Learned estimates of DFT results for materials that may not exist (not first-principles results).

[ML-r2SCAN+rVV10] Imm2 Cu2SnTe3(010) on R-3m B6As(01-12) (remark: this method failed a lab check): work of separation = 1.57 J/m²
[ML-r2SCAN+rVV10] film of HgCdO2 (11-1) on ZnSe (110) (remark: this method failed a lab check): work of separation = 0.63 J/m²
[ML-r2SCAN+rVV10] film of PbF2 (111) on SrMg2Ta2 (0001) [P-3m1] (remark: this method failed a lab check): work of separation = 1.37 J/m²
[ML-r2SCAN+rVV10] film of YNi2 (111) on PbSe (110) (remark: this method failed a lab check): work of separation = 2.22 J/m²
[ML-r2SCAN+rVV10] Pm-3m SrTl(100) on Fd-3m Si(100) (remark: this method failed a lab check): work of separation = 2.02 J/m²
[ML-r2SCAN+rVV10] film of AgBr (100) on B6P (10-11) (remark: this method failed a lab check): work of separation = 1.56 J/m²
[ML-r2SCAN+rVV10] film of YTaO4 (010) on monoclinic Ga2O3 (100) (remark: this method failed a lab check): work of separation = 1.08 J/m²
[ML-r2SCAN+rVV10] film of KO (111) on Ag2SiS3 (001) (remark: this method failed a lab check): work of separation = 0.47 J/m²